Machine-learning estimates, not calculations

[estimated HSE06] 4H-SiC in P63mc, single S atom replacing C and the Te_C substitutional defect side by side: pair binding energy (S_C(+2) + Te_C(+2) → S_C–Te_C(+4)) = -1.71 eV
[ML-estimated HSE06] monoclinic HfO2 in P21/c, V_Hf vacancy next to interstitial Be: binding energy (positive if they attract) (between neutral defects) = 8.09 eV
[ML-estimated HSE06] wurtzite GaN in P63mc, F on N's site next to a vacancy of N: binding energy at E_F = the conduction band's bottom = 0.88 eV
[ML-HSE06] beta-Ga2O3, Hf on Ga's site next to interstitial Ni: fixed-charge binding energy (q = +2) = -0.53 eV
[ML-predicted HSE06] wurtzite AlN, Ga_N-N_i pair: reaction energy gain for Ga_N(-1) + N_i(-1) → Ga_N–N_i(-2) = 0.66 eV
[ML-predicted HSE06] α-Al2O3, nearest-neighbour configuration of Mg on the Al sublattice and Fe occupying one Al site: binding energy (positive if they attract) (Fe_Al(-1) + Mg_Al(-1) → Fe_Al–Mg_Al(-2)) = -0.41 eV